formula	space group	system	method	remark	charge-state transition level (0/−1) referenced to the VBM [eV]
Cu2ZnSiSe4 (copper zinc silicon selenide)	Pmn21	aluminum dopant on a silicon site	ML-DFT-HSE06	further charges may be stable	0.06
sulvanite-type copper vanadium selenide	-	arsenic dopant on a selenium site	ML-DFT-HSE06	further charges may be stable	0.41
AgTlS2	I-42d	Ag vacancy	ML-r2SCAN with HSE06 band edges	further charges may be stable	0.05
Cd3Mg2TeS4	I-4m2	nitrogen dopant on a sulfur site	ML-DD-RSH-CAM	further charges may be stable	0.39
MgAg2GeS4	I-4	nitrogen dopant on a sulfur site	ML-DD-RSH-CAM	further charges may be stable	1.19
Lu2O3 (lutetium oxide)	Fddd	cerium dopant on a lutetium site	ML-DFT-HSE06	further charges may be stable	5.00
Ga2ZnTeSe3	P1	nitrogen dopant on a selenium site	ML-DFT-HSE06	further charges may be stable	0.38
NaH2PO4 (sodium dihydrogen phosphate)	P21/c	gallium dopant on a hydrogen site	ML-PBE0	further charges may be stable	6.72
MgGeO3	C2/c	interstitial Ge	ML-r2SCAN with HSE06 band edges	further charges may be stable	4.18
TaZnO3F	P-1	tungsten dopant on a tantalum site	ML-DFT-HSE06	further charges may be stable	4.93
Sc2CaB4O10	P21/c	rhodium dopant on a scandium site	ML-r2SCAN with HSE06 band edges	further charges may be stable	4.03
Zn7CaSeS7	P-6	yttrium dopant on a zinc site	ML-r2SCAN+rVV10 with HSE06 band edges	further charges may be stable	3.12
BaSrMnSe3	P21/c	Nb on Sr's site	ML-r2SCAN+rVV10 with HSE06 band edges	further charges may be stable	2.39
Mg5YGe5N9	I-4	vacant germanium site	ML-DFT-HSE06	further charges may be stable	1.31
CdTe (cadmium telluride)	F-43m	antimony dopant on a tellurium site	ML-DFT-HSE06	further charges may be stable	0.45
zircon-type titanium orthosilicate	-	aluminum dopant on a titanium site	ML-DFT-HSE06	further charges may be stable	0.71